Machine-learning estimates for materials that may not exist:

Compound & Space group & Case & Theory & E$_{form}$ [eV] \\
\hline
Cr$_4$Si$_3$ & #148 & neutral vacant Si site (VSi), Si-rich & ML-DFT-r2SCAN & 1.71 \\
Bi$_2$CuZr$_6$ & #189 & neutral vacant Cu site (VCu), Cu-rich & ML-DFT-r2SCAN & 1.54 \\
GaPd$_2$Er & #62 & neutral vacant Pd site (VPd), Pd-rich & ML-DFT-r2SCAN & 1.88 \\
ScRb$_3$As$_2$ & #72 & neutral vacant Sc site (VSc), Sc-rich & ML-r²SCAN+rVV10 & 4.58 \\
CaB2O(OLi)6·2H2O & P-1 & neutral Ca vacancy, Ca-rich & ML-r²SCAN+rVV10 & 9.93 \\
Co$_2$Tc$_5$C$_3$ & #166 & neutral vacant Tc site (VTc), Tc-rich & ML-DFT-r2SCAN & 2.02 \\
CuYBaSe$_3$ & #63 & neutral vacant Y site (VY), Y-rich & ML-DFT-r2SCAN & 7.55 \\
TiCr$_2$N$_2$ & #12 & neutral vacant N site (VN), N-rich & ML-DFT-r2SCAN & 2.45 \\
La$_3$BiS$_6$ & #11 & neutral vacant S site (VS), S-rich & ML-r²SCAN+rVV10 & 2.32 \\
Ag$_4$K$_2$CsTe$_8$ & #121 & neutral vacant Te site (VTe), Te-rich & ML-DFT-r2SCAN & 0.36 \\
AgAl3P2Te2 & P-4m2 & neutral Te vacancy, Te-rich & ML-r²SCAN+rVV10 & 1.51 \\
WCrLa$_3$O$_6$Se$_3$ & #176 & neutral vacant Se site (VSe), Se-rich & ML-DFT-r2SCAN & 2.61 \\
thallium hafnium nitride TlHf3N2 & P6_3/mmc & neutral vacant N site, N-rich chemical potentials & ML-DFT-r2SCAN & 3.64 \\
GaPrSe$_3$ & #4 & neutral vacant Se site (VSe), Se-rich & ML-DFT-r2SCAN & 2.13 \\
Sn$_2$Rh$_3$Ir$_2$ & #160 & neutral vacant Sn site (VSn), Sn-rich & ML-DFT-r2SCAN & 2.78 \\
ordered Ba$_{0.2}$Ca$_{0.8}$S & #139 & neutral vacant S site (VS), S-rich & ML-r²SCAN+rVV10 & 5.04 \\
GaCu$_4$Ge & #74 & neutral vacant Cu site (VCu), Cu-rich & ML-DFT-r2SCAN & 0.20 \\
Rh$_2$CoSe$_4$ & #227 & neutral vacant Rh site (VRh), Rh-rich & ML-DFT-r2SCAN & 2.56 \\
lutetium orthothiophosphate & #82 & neutral vacant S site (VS), S-rich & ML-DFT-r2SCAN & 1.59 \\
Ti2SbSi3 & C2221 & neutral Si vacancy, Si-rich & ML-DFT-r2SCAN & 1.77 \\
Cu$_3$Tm$_2$KTe$_5$ & #63 & neutral vacant Te site (VTe), Te-rich & ML-DFT-r2SCAN & 2.81 \\
boron arsenate & #152 & neutral vacant O site (VO), O-rich & ML-DFT-r2SCAN & 2.59 \\
Hf$_3$Mg$_2$Se$_8$ & #198 & neutral vacant Mg site (VMg), Mg-rich & ML-r²SCAN+rVV10 & 4.61 \\
silicon(II) sulfide & #186 & neutral vacant S site (VS), S-rich & ML-r²SCAN+D4 & 2.69 \\
ScZn$_2$SbN$_4$ & #6 & neutral vacant Sb site (VSb), Sb-rich & ML-r²SCAN+rVV10 & 4.54 \\
CaSO4 & I41/amd & neutral O vacancy, O-rich & ML-DFT-r2SCAN & 3.45 \\
SnPd$_5$P & #123 & neutral vacant Sn site (VSn), Sn-rich & ML-DFT-r2SCAN & 1.94 \\
Zr$_2$C$_3$ & #220 & neutral vacant C site (VC), C-rich & ML-DFT-r2SCAN & -0.17 \\
Pt$_2$Ba$_6$P & #12 & neutral vacant Pt site (VPt), Pt-rich & ML-DFT-r2SCAN & 1.79 \\
Mn$_6$ThGe$_6$ & #191 & neutral vacant Mn site (VMn), Mn-rich & ML-DFT-r2SCAN & 1.41 \\
Co$_{21}$V$_3$Mg$_7$HfB$_{16}$ & #181 & neutral vacant B site (Va$_{B}$), B-rich & ML-DFT-r2SCAN & 1.88 \\
Au$_2$AlMnY & #6 & neutral vacant Au site (VAu), Au-rich & ML-DFT-r2SCAN & 1.91 \\